These calculated values have been blurred a little, so none is exact.

Entry for the complex formed by a Ca-for-Zr substitution and a C-for-O substitution (Ca_{Zr}–C_{O}) in monoclinic ZrO2: approximate hybrid DFT (HSE06) association energy (> 0 is attractive) for Fermi energy at the conduction band edge = -1.5 eV.
In approximate DFT (r2SCAN), the association energy (> 0 is attractive) for (Hf_{Ga}–N_{O})^{0} from Hf_{Ga}^{1+} + N_{O}^{1-} associated with the complex formed by a N-for-O substitution and a Hf-for-Ga substitution (N_{O}–Hf_{Ga}) in β-Ga2O3 (C2/m, #12) is about 0.54 eV.
System: the complex formed by a Sc-for-Hf substitution and a C-for-O substitution (Sc_{Hf}–C_{O}) in monoclinic ordered Hf0.5Zr0.5O2 (Pc, #7, ordered alloy structure) (remark: the host may rearrange around C_O–Sc_Hf(+3); the host may rearrange around C_O(+4)); functional: approximate PBE0; association energy (> 0 is attractive) for (C_{O}–Sc_{Hf})^{3+} from C_{O}^{4+} + Sc_{Hf}^{1-}: 1.04 eV.
Estimated association energy (> 0 is attractive) for (B_{C}–B_{C})^{1+} from B_{C}^{0} + B_{C}^{1+} for the complex formed by a B-for-C substitution and a B-for-C substitution (B_{C}–B_{C}) in 3C-SiC (approximate hybrid DFT (HSE06)): 1.0 eV.
Note that the approximate PBE0 association energy (> 0 is attractive) for (N_{O}–Sr_{La})^{2+} from N_{O}^{3+} + Sr_{La}^{1-} for N on O's site next to Sr on La's site in hexagonal La2O3 (P-3m1) (remark: the host may rearrange around N_O–Sr_La(+2); the host may rearrange around N_O(+3); N_O(+3) may not be converged) is about 0.24 eV.
Approximate hybrid DFT (HSE06) | the complex formed by a N-for-O substitution and a Ca-for-Y substitution (N_{O}–Ca_{Y}) in cubic Y2O3 | association energy (> 0 is attractive) for (Ca_{Y}–N_{O})^{3+} from Ca_{Y}^{1-} + N_{O}^{4+} | about 1.7 eV
Question: For Sc on Hf's site next to a vacancy of O in HfO2 (Pca21), what is the association energy (> 0 is attractive) for (Sc_{Hf}–v_{O})^{1+} from Sc_{Hf}^{1-} + v_{O}^{2+} in approximate hybrid DFT (HSE06)? Answer: 0.9 eV.
For Ca on Al's site next to Zn on Al's site in α-Al2O3 (R-3c), the approximate PBE0 association energy (> 0 is attractive) for (Ca_{Al}–Zn_{Al})^{0} from Ca_{Al}^{0} + Zn_{Al}^{0} is about 0.47 eV.
The approximate hybrid DFT (HSE06) result for the association energy (> 0 is attractive) for Fermi energy at the conduction band edge of the complex formed by a N-for-Se substitution and an Al-for-Zn substitution (N_{Se}–Al_{Zn}) in ZnSe is about 1.07 eV.
System: Mg on Zr's site next to Si on Zr's site in monoclinic ZrO2 (P21/c); functional: approximate PBE0; association energy (> 0 is attractive) for (Mg_{Zr}–Si_{Zr})^{2-} from Mg_{Zr}^{2-} + Si_{Zr}^{0}: about 1.08 eV.
For the association energy (> 0 is attractive) for (Se_{As}–Sn_{Ga})^{2+} from Se_{As}^{1+} + Sn_{Ga}^{1+} for the complex formed by a Sn-for-Ga substitution and a Se-for-As substitution (Sn_{Ga}–Se_{As}) in GaAs, the approximate DFT (r2SCAN) value is about -0.70 eV.
The approximate PBE0 value of the association energy (> 0 is attractive) for (C_{O}–Ga_{Hf})^{3-} from C_{O}^{2-} + Ga_{Hf}^{1-} for the complex formed by a Ga-for-Hf substitution and a C-for-O substitution (Ga_{Hf}–C_{O}) in monoclinic ordered Hf0.5Zr0.5O2 (Pc, #7, ordered alloy structure) is 0.27 eV.
For a system consisting of interstitial O next to interstitial O in hexagonal La2O3 (P-3m1), the approximate hybrid DFT (HSE06) association energy (> 0 is attractive) for (O_{i}–O_{i})^{4-} from O_{i}^{2-} + O_{i}^{2-} is about 0.47 eV.
Going by approximate DFT (r2SCAN), the association energy (> 0 is attractive) for (Si_{La}–v_{O})^{2+} from Si_{La}^{1+} + v_{O}^{1+} for the complex formed by a missing O atom and a Si-for-La substitution (v_{O}–Si_{La}) in A-La2O3 should be about 0.03 eV.
Going by approximate PBE0, the association energy (> 0 is attractive) for (C_{O}–C_{O})^{4-} from C_{O}^{2-} + C_{O}^{2-} for C on O's site next to C on O's site in HfZrO4 (Pc, an ordered alloy) (remark: a level of C_O–C_O may be missing) should be -1.13 eV.
Within the approximate PBE0 approximation, the association energy (> 0 is attractive) for (Zr_{Sc}–v_{Sc})^{1+} from Zr_{Sc}^{1+} + v_{Sc}^{0} for the complex formed by a missing Sc atom and a Zr-for-Sc substitution (v_{Sc}–Zr_{Sc}) in C-type Sc2O3 (remark: the host may rearrange around Zr_Sc–v_Sc(+1)) takes the value about 0.40 eV.
